At the ML-r2SCAN level, Ba2Pd4SnP3 in P-4m2 shows a bulk modulus divided by modulus of rigidity of 2.5.

At the ML-r²SCAN+rVV10 level, Dy4Te3Se4 in C2/m shows a bulk modulus divided by modulus of rigidity of 2.0.

According to ML-r2SCAN, Y4PdIn in C2/m has a bulk modulus divided by modulus of rigidity of 2.1.

At the ML-r²SCAN+rVV10 level, Y18As6PdPt2 in R3 shows a bulk modulus divided by modulus of rigidity of 2.1.

At the ML-r2SCAN level, V2CdSO6 in R-3 shows a bulk modulus divided by modulus of rigidity of 3.0.

At the ML-r2SCAN level, Sb4O5Cl2 in P21/c shows a bulk modulus divided by modulus of rigidity of 1.9.

According to ML-r2SCAN, YSc17Ir6O36 in P1 has a bulk modulus divided by modulus of rigidity of 2.8.

At the ML-r2SCAN level, Sc2ZnSb in Amm2 shows a bulk modulus divided by modulus of rigidity of 1.6.

At the ML-r2SCAN level, In2Pd2Sn in Immm shows a bulk modulus divided by modulus of rigidity of 3.2.

At the ML-r2SCAN level, TiAu2 in I4/mmm shows a bulk modulus divided by modulus of rigidity of 3.6.

At the ML-r2SCAN level, lanthanum(III) molybdate in Cmcm shows a bulk modulus divided by modulus of rigidity of 2.6.

At the ML-r2SCAN level, Sc3Co2PtGe3 in Amm2 shows a bulk modulus divided by modulus of rigidity of 1.7.